{"formula": "radium calcium gallium oxide (RaCaGa4O8)", "sg": "No. 162", "xc": "ML-r²SCAN", "modulus of elasticity [GPa]": 128}